formula, space group, theory, vl [km s⁻¹]
YInSiSnO7, C2221, ML-r2SCAN+U, 6.81
NaCaPaO4, Imma, ML-r²SCAN, 5.02
Sb4Ga, Immm, ML-r²SCAN, 3.53
Sn3GaO, C2/m, ML-r2SCAN+rVV10, 3.21
Sr5Ge7PbO20, P-1, ML-r²SCAN, 4.86
Mg2GaPN4, I-42m, ML-r²SCAN, 8.83
Ti4Pt3Cu4, Immm, ML-r²SCAN, 4.97
ZnCr4GaCuSe4S5, P21/c, ML-r2SCAN+rVV10, 5.14
Nb3V8Ru, R3m, ML-r²SCAN, 6.36
Li2Nd7As7O29, P6222, ML-r²SCAN, 5.62
Sr2CoRuSb2, Cm, ML-r²SCAN, 3.70
Si4IrNi2, R-3m, ML-r²SCAN, 6.17
RbY2CuS4, Cmcm, ML-r²SCAN, 5.13
LaScSe3, C2, ML-r2SCAN+rVV10, 4.30
MgP2O4, R-3m, ML-r2SCAN+rVV10, 6.12
Ba8Te, P-62m, ML-r²SCAN, 2.20
Zr6GeSi2, P-62m, ML-r²SCAN, 6.05
NdIr2In2, I4/mmm, ML-r²SCAN, 3.73
YPd2Pt3, F-43m, ML-r²SCAN, 4.42
YMnCuSi2, I-4m2, ML-r²SCAN, 6.30
Ni4Pd10PtW3, I-4m2, ML-r²SCAN, 5.03
Cu2CdSnTe2S2, C2, ML-r2SCAN+rVV10, 4.03
CoRuPt2Rh2Au2, P4mm, ML-r²SCAN, 4.51
La7Ce2Ir11Rh, Cm, ML-r²SCAN, 3.73